Cr3Si (100) (Pm-3n) on Ba2ZrS4 (001) (I4/mmm) | ML-r²SCAN+rVV10 with HSE06 band edges (remark: this method failed a lab check) | Schottky barrier to the conduction band: -0.84 eV
orthorhombic Ba2CaBi2 in Cmc21, potassium at the barium position | ML-r²SCAN+rVV10 with HSE06 band edges (remark: further charges may be stable) | (+/0) donor level above the valence band: 0.01 eV